Machine-learning estimates, not calculations

Within ML-r2SCAN+rVV10, the interface between Pd(111) and Li₃PO₄(110) (remark: this method failed a lab check: a work of adhesion's change between two substrates) is found to have a separation work of 0.68 J/m2. Within ML-r2SCAN+rVV10, a SrCaGe(001)/Hf₂N₂S(0001) stack is found to have an ideal work of separation (W_sep) of 1.03 J/m2.